Values estimated by a neural network for materials that may not exist (not simulated directly):

Calculations on Hf₂InRu₅Si₂ (space group #127) with ML-r²SCAN yield a C12 of 155 GPa.
With ML-r²SCAN, we obtain for Y₃MgCoIr₂Sn₂ (space group #38) a C12 of 86 GPa.
Calculations on AgTaCo₂ (space group #123) with ML-r²SCAN yield a C12 of 112 GPa.
Calculations on Hf₁₂Ga₁₀Ru₃Pt₉ (space group #62) with ML-r²SCAN yield a C12 of 134 GPa.
With ML-r²SCAN, we obtain for LaIn₂SbO₈ (space group #65) a C12 of 32 GPa.
Calculations on Cu2Si8Ge14Te2Se29 (space group P21) with ML-r²SCAN+rVV10 yield a C12 of 16 GPa.
With ML-r²SCAN, we obtain for Sc2Pt (space group Pnma) a C12 of 78 GPa.
With ML-r²SCAN, we obtain for TaVMo6 (space group Cmmm) a C12 of 158 GPa.
With ML-r²SCAN, we obtain for ThMgPd₄Zn₂ (space group #166) a C12 of 106 GPa.
Calculations on Pr₄Mo₄C₃N₃ (space group #155) with ML-r²SCAN yield a C12 of 119 GPa.
Calculations on PdCu (space group #221) with ML-r²SCAN yield a C12 of 156 GPa.
Calculations on YAu₄ZnSn₂ (space group #166) with ML-r²SCAN yield a C12 of 91 GPa.
With ML-r²SCAN, we obtain for Zn₃Cu₄Si₄ (space group #71) a C12 of 84 GPa.
With ML-r²SCAN, we obtain for Cu₂As₃Te (space group #6) a C12 of 48 GPa.
With ML-r²SCAN, we obtain for Rb2ScF6 (space group Pnnm) a C12 of 18 GPa.
Calculations on FeCrAsO₆ (space group #102) with ML-r²SCAN+U and HSE06 yield a C12 of 206 GPa.
Calculations on Si3NbO8 (space group Cmc21) with ML-r²SCAN+U yield a C12 of 44 GPa.
Calculations on AlSi (space group #11) with ML-r²SCAN+rVV10 yield a C12 of 53 GPa.
Calculations on V₇Pt (space group #200) with ML-r²SCAN yield a C12 of 138 GPa.
With ML-r²SCAN+rVV10, we obtain for CaAl₂As₂ (space group #166) a C12 of 32 GPa.
With ML-r²SCAN, we obtain for KRu₃Ga₄ (space group #123) a C12 of 53 GPa.
With ML-r²SCAN, we obtain for Co5CuGe3 (space group P63/mcm) a C12 of 145 GPa.
Calculations on CaCu7 (space group Fm-3m) with ML-r²SCAN yield a C12 of 98 GPa.
With ML-r²SCAN, we obtain for TiNiRhCr (space group #47) a C12 of 154 GPa.